Estimates from a network trained on simulations for materials that may not exist (not simulated directly)

an ML model of the study of adsorption in HSE06+D4 (starting from r2SCAN's structures) run on AgTaAl2Se4 (space group I-4), (100) surface finished: O adsorption energy (HSE06+D4) = -1.46 eV
ML-RPBE run on La3Au3Ag8(001) surface (space group Immm, orthorhombic) finished: CH3 adsorption energy using the revised PBE functional of Hammer, Hansen and Nørskov = 0.73 eV
an ML model of the study of adsorption in HSE06+D4 (starting from r2SCAN's structures) run on FeCuGa3(112) surface (space group I-4m2, tetragonal) finished: S adsorption energy (HSE06+D4) = -1.39 eV
ML-DFT-r2SCAN run on Sc4Zn3Si (space group R-3m), (0001) surface finished: H adsorption energy (r2SCAN) = -0.83 eV
ML-BEEF-vdW, on RPBE's structures run on KIr4Al3Sn(10-10) surface (space group P-3m1, trigonal) finished: H adsorption energy (BEEF-vdW) = -0.62 eV
an ML model of the study of adsorption in HSE06 (starting from r2SCAN's structures) run on WMo3(110) surface (space group Fm-3m, cubic) finished: DFT-HSE06 adsorption energy of atomic oxygen = -1.77 eV
an ML model of the study of adsorption in HSE06+D4 (starting from r2SCAN's structures) run on V6Ru7Ga16(111) surface (space group Fm-3m, cubic) finished: H adsorption energy (HSE06+D4) = -1.13 eV
ML-RPBE run on Ti3InC(100) surface (space group Pm-3m, cubic) finished: OH adsorption energy using the revised PBE functional of Hammer, Hansen and Nørskov = -1.85 eV